Estimates, from a fitted model

In MnRh2, ML-estimated Debye temperature θ_D is 330 K.
In GdNiB, ML-estimated Debye temperature θ_D is 280 K.